Rough figures, taken from calculations and perturbed at random.

Note that the approximate DFT (r2SCAN) metastable (2+/+) charge transition level above the VBM for a vacancy–C defect pair (V_N–C_N) in beta-silicon nitride (P63/m, no. 176) is about 0.6 eV.
For Sc on Hf's site next to Y on Hf's site in monoclinic HfO2 (P21/c), we find the approximate DFT (r2SCAN) metastable (-/2-) charge transition level above the VBM to be about 0.32 eV.
Applied to Ge on Ga's site next to a vacancy of Ga in β-Ga2O3 (C2/m), approximate hybrid DFT (HSE06) gives the metastable (0/-) charge transition level above the VBM as 1.64 eV.
When a P–P defect pair (P_Si–P_Si) in disilicon dinitride oxide (Cmc21, no. 36) is treated with approximate DFT (r2SCAN), the metastable (2+/+) charge transition level above the VBM is 4.1 eV.
Approximate hybrid DFT (HSE06) metastable (2+/+) charge transition level above the VBM for S on P's site next to interstitial H in zinc-blende GaP (F-43m): 0.88 eV.
According to approximate DFT (r2SCAN), the metastable (0/-) charge transition level above the VBM for Zr-site Ba (Ba_Zr) in m-zirconia (remark: the host may rearrange around Ba_Zr(0)) equals about 0.93 eV.
In this work, the metastable (+/0) charge transition level above the VBM for an O–O defect pair (O_C–O_C) in 4H-silicon carbide at the approximate hybrid DFT (HSE06) level is 2.38 eV.
In this work, the metastable (-/2-) charge transition level above the VBM for a vacancy on the Si sublattice (V_Si) in zircon (ZrSiO4) (remark: the host may rearrange around v_Si(-1); v_Si can rearrange into a lower defect) at the approximate DFT (r2SCAN) level is about 2.14 eV.
The predicted metastable (0/-) charge transition level above the VBM for a Ga–Ga defect pair (Ga_Mg–Ga_Mg) in magnesium oxide (Fm-3m, no. 225), using approximate hybrid DFT (HSE06), is 5.59 eV.
What does approximate DFT (r2SCAN) give for the metastable (-/2-) charge transition level above the VBM of S on O's site next to a vacancy of O in monoclinic HfO2 (P21/c) (remark: a level of S_O–v_O may be missing)? 4.46 eV.
Going by approximate DFT (r2SCAN), the metastable (3-/4-) charge transition level above the VBM for a vacancy–Sn defect pair (V_Hf–Sn_Hf) in m-hafnium oxide (remark: Sn_Hf–v_Hf(-4) may not be converged; Sn_Hf–v_Hf can rearrange into a lower defect) should be about 0.92 eV.
